compound; symmetry; system; functional; remark; result
In₀.₀₆₂₅Al₀.₈₇₅Ga₀.₀₆₂₅N/In₀.₃₁₂₅Al₀.₆₈₇₅N interface, (0001) orientation, at the in-plane lattice constant of GaN; -; -; ML-HSE06+SOC; this method failed a lab check; ΔEv (In₀.₀₆₂₅Al₀.₈₇₅Ga₀.₀₆₂₅N relative to In₀.₃₁₂₅Al₀.₆₈₇₅N) -0.50 eV
β-Al₀.₅In₀.₅GaO₃/β-Ga₂O₃ interface, (001) orientation, at the in-plane lattice constant of β-Al₀.₂₅Ga₁.₇₅O₃; -; -; an ML model of a dielectric-dependent hybrid+SOC; this method failed a lab check; ΔEv (β-Al₀.₅In₀.₅GaO₃ relative to β-Ga₂O₃) 0.25 eV
1L-ZrSe₂ in contact with Ag (110); -; -; ML-r2SCAN+rVV10; -; Wad (unrelaxed) 0.89 J m-2
strontium molybdate; I4₁/a; hydrogen interstitial; ML-DD-RSH-CAM; further charges may be stable; acceptor ionization energy (0/−) 6.06 eV